Crystal, Functional, Grain boundary segregation free energy [eV]
nitrogen in ruthenium at 700 K, ML-r2SCAN, -1.12
calcium in copper at 850 K, ML-r2SCAN, -1.33
ruthenium in nickel at 800 K, ML-r2SCAN, -0.23
Au in Al at 700 K, ML-r2SCAN, -0.44
Y in Ni at 450 K, ML-r2SCAN, -1.70
fluorine in platinum at 750 K, ML-r2SCAN, -0.60
Si in Ni at 650 K, ML-r2SCAN, -0.40
tellurium in copper at 550 K, ML-r2SCAN, -0.95
C in Ir at 550 K, ML-r2SCAN, -1.22
Br in Ti at 650 K, ML-r2SCAN, -0.54
nitrogen in titanium at 750 K, ML-r2SCAN, -0.05
Sn in Al at 450 K, ML-r2SCAN, -0.67
yttrium in silver at 800 K, ML-r2SCAN, -0.37
oxygen in aluminum at 650 K, ML-r2SCAN, -0.31
P in Al at 550 K, ML-r2SCAN, -0.59
Ru-doped hcp-Co at 500 K, ML-r2SCAN, -0.20